Surrogate-model predictions for known or invented materials (not first-principles results):

When RuSr2Al2 (space group I4/mmm, tetragonal) is calculated with ML-DFT (r2SCAN), the bulk modulus K is 33.6 GPa.